Approximate values: calculated results with some random noise added.

The entry for the point defect V_Zr in zircon (ZrSiO4) records the approximate r2SCAN metastable trap level Et − Ev (3−/2−) as 0.7 eV.
Result for a nearest-neighbor Sb_Ge–Sb_Ge pair in Ge, approximate r2SCAN level, minimum energy found with respect to the nearest pair for charge +2 and defect–defect distance 4.01 Å: about 0.05 eV.
In this work, the average segregation energy per defect for a Σ19(331) Rh grain boundary with S at interstitial site 1 and N at the loose substitutional site at the approximate r2SCAN level is about -0.97 eV.
The entry for a nearest-neighbor Ge_In–Al_In pair in cubic In2O3 records the approximate HSE06 pair binding energy for neutral defects (positive = bound) as -0.45 eV.
Estimated barrier height for holes going from β-In0.25Ga1.75O3 to β-Al0.25In0.5Ga1.25O3 for the β-In0.25Ga1.75O3/β-Al0.25In0.5Ga1.25O3 heterojunction, (−201) orientation, at the in-plane lattice constant of β-In0.25Ga1.75O3 (remark: this method failed a lab check: barrier for holes) (approximate dielectric-dependent hybrid+SOC): about -0.38 eV.
The approximate HSE06+SOC functional places the barrier height for holes going from Si0.46875Ge0.53125 to Si for the Si0.46875Ge0.53125/Si heterojunction, (001) orientation, at the in-plane lattice constant of Si at about 0.6 eV.
Method: approximate HSE06; property: trap depth Ec − Et (−/0); structure: S on C's site next to interstitial H in C (Fd-3m); value: 0.19 eV.
Note that the approximate HSE06 trap depth Ec − Et (−/0) for a nearest-neighbor O_i–F_C pair in 4H-SiC (remark: at or just beyond a band edge in HSE06) is about 0.66 eV.
If approximate r2SCAN is used for the Cu host with C solute at T = 700 K, the resulting GB segregation energy at the energetically preferred site is -1.08 eV.
For F-43m GaAs(110) on P-42m AgIn5Se8(001), the approximate r2SCAN+rVV10 with HSE06 band edges barrier height for holes going from GaAs to AgIn5Se8 is about 0.40 eV.
